Estimates, from a fitted model

# ML-estimated band gap energy [eV]; ML-estimated polycrystalline Young's modulus [gigapascals]
Rb2FeGaS4 1.8 33
Cs2Ga0.03Sn0.97Br5.97 2.8 14
BaFHNaO4P 7.0 69
BaCuGe2O6 2.9 90
SrZrB2O6 5.8 130
Ni4Ge3Se9Cl2 1.1 45
Rb3GaTe2 2.1 16
Tl2Zn3CdSnTe7 0.9 37
As2NiS4 (Fd-3m) 1.2 49
Sr0.536Ba0.134La0.22TiO3 3.3 220
LiO4PPt 3.0 90
GeMoO6Pb 3.3 90
K0.8Cs0.2SbS2O8 4.6 37
Fe2Si3 0.57 300
NiI1.9Cl0.1 2.1 28
AlCu2RbS4 2.1 52